Estimates for ideal, clean interfaces

surrogate r²SCAN+rVV10 run on α-Po (100) deposited on tetragonal Bi2O2Se (112) (remark: this method failed a lab check: work of separation) finished: ideal work of separation (W_sep) = 0.54 J/m^2
surrogate r²SCAN+rVV10 run on rhombohedral PtTe (0001) deposited on cubic ScAl3 (110) finished: ideal work of separation (W_sep) = 1.34 J/m^2